Estimates for ideal, clean interfaces

Calculations on tetragonal W₅Si₃(110) on top of B20 PdGa(110) with ML-estimated r2SCAN+rVV10 yield a work of separation per unit area of 3.6 J/m^2.